Predictions of a model fitted to DFT (not first-principles results)

crystal	space group	system	functional	remark	result
film of ScRh on 6H-SiC(000-1)	-	-	ML-r²SCAN	-	interfacial energy γ 1.7 J/m²
amorphous SiO2/HfO2 with an oxide layer of 50% Nb and 50% Yb	-	-	ML-r²SCAN	a learned potential made the glass; this method failed a lab check; the HfO2 is largely crystalline	ΔV_th -0.08 V
Mg3V2O8	R-3m	Si on V's site	ML-r2SCAN with HSE06 band edges	further charges may be stable	transition level ε(0/−1) measured from the VBM 1.5 eV
1L PtTe2/Sb(01-12)	-	-	ML-r2SCAN+rVV10 with HSE06 band edges	this method failed a lab check	φ_Bn 0.6 eV
NaPaCTe	R-3m	-	ML-r²SCAN	-	electron effective mass 2.1 mₑ
Mo(100) (Im-3m)/Pt2Ge(10-11) (P-62m) junction, coincidence cell 2	-	-	ML-r2SCAN+rVV10	this method failed a lab check	work of separation W_sep 4.5 J/m²
TlVO(SO4)2	P212121	F_{O} center, growth conditions giving the lowest defect formation energy	ML-r2SCAN with HSE06 band edges	further charges may be stable	E_form (E_F at midgap) -0.2 eV
Ag(100) (Fm-3m) on ZrSe2(0001) (P-3m1)	-	-	ML-r2SCAN+rVV10 with HSE06 band edges	this method failed a lab check	φ_Bn 0.2 eV
PdSb2 on AlGaAs2(001)	-	-	ML-r²SCAN	-	interfacial energy γ 1.0 J/m²
CaS	Pm-3m	(111) surface	ML-r²SCAN	-	surface energy σ 0.4 J/m²
CuPd(110) on an YAlO3(001) (orthorhombic perovskite structure) substrate	-	-	ML-r2SCAN+rVV10 with HSE06 band edges	-	φ_Bn 3.9 eV
HfTi2O6	P321	Co_{Hf} center	ML-HSE	further charges may be stable	transition level ε(0/−1) measured from the VBM 1.0 eV
NbN(100) (Fm-3m) on ZnS(110) (F-43m)	-	-	ML-r2SCAN+rVV10 with HSE06 band edges	this method failed a lab check	φ_Bn 1.2 eV
Au(111) (Fm-3m) on GaAs(110) (F-43m)	-	-	ML-r2SCAN+rVV10 with HSE06 band edges	this method failed a lab check	φ_Bn 0.8 eV
glassy La26.5Sr7.2Te6.4O59.8	-	-	ML-r²SCAN	a learned potential made the glass	energy of formation per atom -3.0 eV atom⁻¹
Hf4ZnTl2C2	I-4m2	-	ML-r²SCAN	-	plasma energy ħω_p 3.1 eV
NbP2N6	P1	-	ML-r2SCAN+rVV10	-	effective mass of holes 4 mₑ
Li(110) on N-ended TaN(10−12) (tungsten carbide structure)	-	-	ML-r2SCAN+rVV10	this method failed a lab check	work of separation W_sep 2.4 J/m²
In0.5625Ga0.4375P0.375Sb0.625/InxGa1−xAs (x = 0.5625) heterostructure on GaSb(001)	-	-	ML-HSE06 + spin-orbit coupling	this method failed a lab check	electron barrier from the first layer into the second layer -0.5 eV
Ag5PdS12	C2/m	-	ML-r2SCAN+rVV10	-	formation energy from the elements 0.0 eV atom⁻¹
NaCaSiO3(OH)	P21	Pm_{Ca} center, growth conditions giving the lowest defect formation energy	ML-r2SCAN with HSE06 band edges	further charges may be stable	E_form (E_F at midgap) 0.7 eV
Sc2Ag4In	R-3m	-	ML-GGA-PBEsol	-	room-temperature resistivity 35 μΩ cm
CdGaPS	R3m	Ga_{Cd} center, growth conditions giving the lowest defect formation energy	ML-r2SCAN+rVV10 with HSE06 band edges	further charges may be stable	E_form (E_F at midgap) -0.1 eV
Ca4Mg2Al3In9	P3m1	-	ML-r²SCAN	-	plasma energy ħω_p 3.5 eV